Estimates for ideal, clean interfaces

- ZrB2(0001)/ScNi2(111) interface: surrogate r2SCAN+rVV10 work of separation 5.1 J/m^2